This document contains no calculations or measurements, only machine-learned estimates of what each named method would give. Some random noise has been added.

Note on NiAl(110) on CrB-type VB(101) with 1.3e15 atoms/cm² of H where the two meet (remark: this method has passed no lab check, and failed one on pairs that react): work of separation (relaxed separated slabs minus the joined interface, per unit area, with the impurity on its preferred side) with surrogate r2SCAN+rVV10 is about 1.7 J/m².
According to surrogate r2SCAN+rVV10, the relaxed film-substrate work of separation for CuZn(110) in contact with Ni2B(101) (CuAl2 structure) across an interface containing an amount of O equivalent to 1/4 ML (remark: this method has passed no lab check, and failed one on pairs that react) equals 2.37 J/m2.
The predicted relaxed separation energy per unit area for Bi(0001) deposited over a sheet density of 1.3e15 H atoms per cm² on W-ended CuAl2-type W2B(001) (remark: this method has passed no lab check, and failed one on pairs that react), using surrogate r2SCAN+rVV10, is about 1.0 J/m2.
Note on Ni(111) on lithium niobate-type LiTaO3(11-20) with 11.1 H atoms per square nanometre trapped beneath the film (remark: this method failed a lab check: a work of adhesion's change between two substrates): work of separation (relaxed separated slabs minus the joined interface, per unit area, with the impurity on its preferred side) with surrogate r2SCAN+rVV10 is 0.7 J/m2.
